ML-r²SCAN predicts that RbLi3MgZn3S6 (space group P2_1, #4) (remark: without LO-TO splitting) has a top optical phonon of 433 cm⁻¹.
ML-r²SCAN gives Mg4Sc2Tl2Ag2Te11 (space group P2_12_12, #18) (remark: without LO-TO splitting) a top optical phonon of 285 cm⁻¹.
ML-r²SCAN predicts that Sr2P2W2O13 (space group P1, #1) (remark: without LO-TO splitting) has a top optical phonon of 1136 cm⁻¹.
ML-r²SCAN predicts that Cs4KAs5Pd2Pb (space group P-1, #2) (remark: without LO-TO splitting) has a top optical phonon of 264 cm⁻¹.
ML-r²SCAN gives Mg3SbPo4 (space group P-43m, #215) (remark: without LO-TO splitting) a top optical phonon of 234 cm⁻¹.
ML-r²SCAN predicts that Al7Zn8Ga (space group Pm-3m) (remark: without LO-TO splitting) has a top optical phonon of 279 cm⁻¹.
ML-r2SCAN+U gives Cd2B4SeS7O32 (space group C2/c, #15) (remark: without LO-TO splitting) a top optical phonon of 1435 cm⁻¹.
ML-r²SCAN gives LaRuGe (space group P4/nmm, #129) (remark: without LO-TO splitting) a top optical phonon of 235 cm⁻¹.
ML-r²SCAN predicts that Sc3Al15SbP9S12 (space group Pc, #7) (remark: without LO-TO splitting) has a top optical phonon of 503 cm⁻¹.
ML-r²SCAN gives As3Rh3SeS2 (space group R-3m, #166) (remark: without LO-TO splitting) a top optical phonon of 366 cm⁻¹.
ML-r²SCAN gives LaY7O12 (space group C2/c, #15) (remark: without LO-TO splitting) a top optical phonon of 588 cm⁻¹.
ML-r2SCAN+rVV10 predicts that BiAlO3 (space group R-3) (remark: without LO-TO splitting) has a top optical phonon of 743 cm⁻¹.
ML-r2SCANh gives AlZn7C3N6F11 (space group R-3m, #166) (remark: without LO-TO splitting) a top optical phonon of 2190 cm⁻¹.
ML-r²SCAN gives Ir5Ge3 (space group I4/mcm, #140) (remark: without LO-TO splitting) a top optical phonon of 288 cm⁻¹.
ML-r²SCAN predicts that Al2SiO2N2 (space group Fdd2, #43) (remark: without LO-TO splitting) has a top optical phonon of 993 cm⁻¹.
ML-r²SCAN predicts that Er2Mo3O12 (space group P-421m) (remark: without LO-TO splitting) has a top optical phonon of 1002 cm⁻¹.
ML-r2SCAN+U gives CaZnCo2F8 (space group Cmmm, #65) (remark: without LO-TO splitting) a top optical phonon of 496 cm⁻¹.
ML-r2SCANh predicts that Li5Nb5MoO18 (space group P1, #1) (remark: without LO-TO splitting) has a top optical phonon of 959 cm⁻¹.
ML-r²SCAN predicts that Nb2MoO7 (space group C2/m) (remark: without LO-TO splitting) has a top optical phonon of 871 cm⁻¹.
ML-r²SCAN predicts that TiWO5 (space group Cccm, #66) (remark: without LO-TO splitting) has a top optical phonon of 983 cm⁻¹.
ML-HSE06 gives yttrium orthosilicate (Y2SiO5) (space group P4_2, #77) (remark: without LO-TO splitting) a top optical phonon of 1012 cm⁻¹.
ML-r2SCAN+rVV10 predicts that Ba6ScInPt2S7 (space group P-3) (remark: without LO-TO splitting) has a top optical phonon of 306 cm⁻¹.
ML-r2SCANh gives Mn4AsCl5 (space group Cm, #8) (remark: without LO-TO splitting) a top optical phonon of 286 cm⁻¹.
ML-r²SCAN predicts that In2Ga13RhO24 (space group P1, #1) (remark: without LO-TO splitting) has a top optical phonon of 756 cm⁻¹.